Machine-learning estimates, not calculations

Within ML-DFT (r2SCAN), vacancy-assisted diffusion of substitutional In on C sites in rock-salt tantalum monocarbide (Fm-3m) is found to have a migration barrier of 6.46 eV.
Within estimated hybrid DFT (HSE06), the W_{Ga}-K_{Ga} complex in wurtzite gallium(III) nitride (remark: shallow levels aren't counted) is found to have a transition level ε(+1/+2) measured from the VBM of 0.59 eV.
As migration by the interstitial mechanism in GeO2 (P3121) (α-quartz, charge +1) was studied in ML-estimated DFT (r2SCAN), where its migration barrier equals 0.9 eV.
The Lu_{La}-Hf_{La} complex in rhombohedral perovskite lanthanum aluminum oxide was studied in surrogate hybrid DFT (HSE06) (remark: shallow levels aren't counted), where its transition level ε(+1/+2) measured from the VBM equals 0.08 eV.
Within surrogate hybrid DFT (HSE06), the F_{i}-Nb_{Ca} complex in alpha-calcium fluoride is found to have a binding energy (energy released on pairing) for neutral pair from neutral constituents of 6.08 eV.
Within ML-predicted hybrid DFT (HSE06), the O_{N}-Fe_{Al} complex in w-aluminum nitride is found to have a binding energy (energy released on pairing) for (Fe_{Al}-O_{N}) (q = 0) formed from Fe_{Al} (q = -1) + O_{N} (q = +1) of 1.2 eV.
Within ML-hybrid DFT (HSE06), F on O's site next to Sc on Si's site in ZrSiO4 (I41/amd) (remark: shallow levels aren't counted) is found to have a transition level ε(0/+1) measured from the VBM of 0.4 eV.
Within surrogate hybrid DFT (HSE06), the Nb_{Ti}-As_{O} complex in rutile titania is found to have a binding energy (energy released on pairing) for (As_{O}-Nb_{Ti}) (q = +4) formed from As_{O} (q = +3) + Nb_{Ti} (q = +1) of 0.07 eV.